# Surrogate-model predictions for real and hypothetical materials

ML-r2SCAN run on non-crystalline W-N-Ti (28 at.% N and 10 at.% Ti, balance W) (remark: a learned potential made the glass) finished: energy of formation from the elements = -0.1 eV per atom
ML-r2SCAN+rVV10 with HSE06 band edges run on TiN(001) on Si2N2O(110) (sinoite structure) finished: Ec − EF at the interface = 3.7 eV